Estimates for ideal, clean interfaces

[estimated r²SCAN+rVV10] DyCl3 (010) deposited on Rb2HgO2 (101): work of separation = 0.25 J m⁻²
[estimated r²SCAN+rVV10] PtAl (100) deposited on Tc (10-11): work of separation = 4.08 J m⁻²
[estimated r²SCAN+rVV10] Ta2B (001) deposited on SrCuAs (10-10) (remark: this method failed a lab check: work of separation): work of separation = 2.37 J m⁻²
[estimated r²SCAN+rVV10] W2C (010) deposited on HfRu (110): work of separation = 4.68 J m⁻²
[estimated r²SCAN+rVV10] Ca4Sb2O (001) deposited on NiSi3P4 (100): work of separation = 0.63 J m⁻²
[estimated r²SCAN+rVV10] Ti3AlN (100) deposited on NiSi (011): work of separation = 2.94 J m⁻²
[estimated r²SCAN+rVV10] Pnnm OsAs2(010) on I4/mmm Tb2O2Te(102): work of separation = 0.71 J m⁻²
[estimated r²SCAN+rVV10] CoSn2 (100) deposited on Zr2Ni (110): work of separation = 3.02 J m⁻²
[estimated r²SCAN+rVV10] Sb2TeSe2 (0001) deposited on As2Te3 (001): work of separation = 0.28 J m⁻²
[estimated r²SCAN+rVV10] Fm-3m Al(100) on Cmcm KCuO2(010) (remark: this method failed a lab check: work of separation): work of separation = 0.27 J m⁻²
[estimated r²SCAN+rVV10] Mo (110) deposited on TaN (11-20) [P-6m2]: work of separation = 4.45 J m⁻²
[estimated r²SCAN+rVV10] Im-3m K(111) on P63/mmc MoSe2(0001) (remark: this method failed a lab check: work of separation): work of separation = 0.62 J m⁻²
[estimated r²SCAN+rVV10] NaLuS2 (10-14) deposited on GaSb (100): work of separation = 0.45 J m⁻²
[estimated r²SCAN+rVV10] Mo (110)/SiC (11−20) (4H structure) (remark: this method failed its lab check): work of separation = 4.11 J m⁻²
[estimated r²SCAN+rVV10] RaF2 (111) deposited on Si (111): work of separation = 1.45 J m⁻²
[estimated r²SCAN+rVV10] Fm-3m Co2FeAl(111) on Fm-3m Co2MnSi(111): work of separation = 6.35 J m⁻²